According to ML-r²SCAN, amorphous Al0.66Si0.2Y0.14O1.6 (remark: a learned potential made the glass) has a formation energy per atom of -3.19 eV atom⁻¹.

At the ML-r²SCAN level, amorphous silicon scandium oxynitride (Si0.83Sc0.17O1.166N0.5) (remark: a learned potential made the glass) shows a formation energy per atom of -2.39 eV atom⁻¹.

According to ML-r²SCAN+D3, amorphous Se0.55As0.39Si0.06 (remark: a learned potential made the glass) has a formation energy per atom of -0.08 eV atom⁻¹.

According to ML-r²SCAN, amorphous Te0.85Ta0.15O2.08 (remark: a learned potential made the glass) has a formation energy per atom of -1.65 eV atom⁻¹.